{"formula": "Cd₂ZnSe₂S", "sg": "No. 36", "xc": "ML-r²SCAN+rVV10 and r²SCAN", "frequency ω of the strongest infrared-active mode [cm-1]": 245}